Estimates, from a fitted model

The ML-estimated shear modulus G of BaF₃Na is 37 gigapascals. The ML-estimated shear modulus G of Ni₄Sb₅.₂₆Sn₆.₇₄ is 42 gigapascals. The ML-estimated shear modulus G of Cu₂Ga₀.₀₉Ge₀.₉₁Se₃ is 21 gigapascals.